ML-r2SCAN gives the titanium boride Ti3B (P-6m2) a width of hyperbolic range of 0.000 eV. ML-r2SCAN gives GdRh2Sc (P63/mmc) a width of hyperbolic range of 0.000 eV. ML-r2SCAN+U gives the thallium iron technetium oxide TlFeTc2O8 (P-1) a width of hyperbolic range of 0.099 eV. ML-r2SCAN gives Zr9Al9Cu2Ni4Ir3 (R3m) a width of hyperbolic range of 0.000 eV. ML-r2SCAN predicts that LaPt3Zn2 intermetallic (P6/mmm) has a width of hyperbolic range of 0.000 eV. ML-r2SCAN+rVV10 predicts that BaCaAgBi2 (I-4m2) has a width of hyperbolic range of 0.000 eV. ML-r2SCAN predicts that BaPd6Al12 intermetallic (P6_422) has a width of hyperbolic range of 0.000 eV. ML-r2SCAN gives CaLa2Ag6 intermetallic (P6/mmm) a width of hyperbolic range of 0.000 eV. ML-r2SCAN gives the lanthanum nickel palladium arsenide La2NiPd3As4 (P-4m2) a width of hyperbolic range of 0.000 eV. ML-r2SCAN gives Pd12Au3Sn intermetallic (P4/mmm) a width of hyperbolic range of 0.000 eV. ML-r2SCAN+rVV10 gives Ge5AsS4 (I4) a width of hyperbolic range of 0.001 eV. ML-r2SCAN gives Y2Ag5 intermetallic (Ibam) a width of hyperbolic range of 0.000 eV. ML-r2SCAN gives CaTaTi5Re11Te6 (C2/m) a width of hyperbolic range of 0.020 eV. ML-r2SCAN gives Mg2GaNi9Pd4 intermetallic (R-3m) a width of hyperbolic range of 0.000 eV. ML-r2SCAN gives Hf2Rh2Ag2InAl (P-4m2) a width of hyperbolic range of 0.000 eV. ML-r2SCAN gives Ir3Si2As2 (P2_1/c) a width of hyperbolic range of 0.000 eV. ML-r2SCAN predicts that BaSc5 intermetallic (C2/m) has a width of hyperbolic range of 0.000 eV. ML-r2SCAN gives Zr2Mo2Al intermetallic (Cmmm) a width of hyperbolic range of 0.000 eV. ML-r2SCAN predicts that CsSrCu10 intermetallic (Pmmm) has a width of hyperbolic range of 0.000 eV. ML-r2SCAN+rVV10 gives Si3In2 (Immm) a width of hyperbolic range of 0.002 eV. ML-r2SCAN gives Sc3Zn2Rh4 intermetallic (C2/m) a width of hyperbolic range of 0.000 eV. ML-r2SCAN predicts that SrNi2CuGa4 intermetallic (R-3m) has a width of hyperbolic range of 0.012 eV. ML-r2SCAN gives U8TiMo2Ru intermetallic (Pmmm) a width of hyperbolic range of 0.000 eV. ML-r2SCAN predicts that Ba2Ag4SnSb3 (P21/m) has a width of hyperbolic range of 0.007 eV. ML-r2SCAN predicts that LaVOSi2 (C2/m) has a width of hyperbolic range of 0.000 eV. ML-r2SCAN gives the scandium gold phosphide Sc7Au3P2 (Cmmm) a width of hyperbolic range of 0.000 eV. ML-r2SCAN predicts that the magnesium gold arsenide MgAuAs (P3m1) has a width of hyperbolic range of 0.000 eV. ML-r2SCAN gives the indium ruthenium germanide In5Ru4Ge (P4/mmm) a width of hyperbolic range of 0.000 eV. ML-r2SCAN+rVV10 predicts that the tin lithium yttrium selenide SnLiY2Se4 (P2/m) has a width of hyperbolic range of 0.229 eV. ML-r2SCAN predicts that Sr3Cu4As4 (P-3m1) has a width of hyperbolic range of 0.527 eV. ML-r2SCAN gives Ba2Ga7Al intermetallic (P-4m2) a width of hyperbolic range of 0.000 eV. ML-r2SCAN gives Ti4ReN2 (Cmcm) a width of hyperbolic range of 0.000 eV.